Properties predicted by machine learning for real and hypothetical materials (not calculations):

Crystal & Method & Remark & Work of separation [J/m²] \\
\hline
P$\bar{3}$1m Ta$_2$N(10$\bar{1}$0) grown on Pn$\bar{3}$m Cu$_2$O(110) & ML-r2SCAN+rVV10 & this method failed a lab check & 3.74 \\